{"formula": "monolayer MoSi2N4 on RuO2(110)", "xc": "ML-r²SCAN+rVV10 with HSE06 band edges", "remark": "this method failed a lab check", "n-type barrier height [eV]": 1.49}
{"formula": "Li2Fe3Ru2B4", "sg": "Fmmm", "xc": "ML-DFT-r2SCAN", "plasma frequency [eV]": 2.30}
{"formula": "ordered Na0.25Li0.75Br0.75Cl0.25", "sg": "C222_1", "xc": "ML-r²SCAN and r²SCAN+rVV10", "static εr": 5.97}
{"formula": "strontium(111) coating on gallium oxide (01−12) (corundum structure)", "xc": "ML-r²SCAN+rVV10", "remark": "this method failed a lab check", "work of separation W_sep [J m⁻²]": 2.12}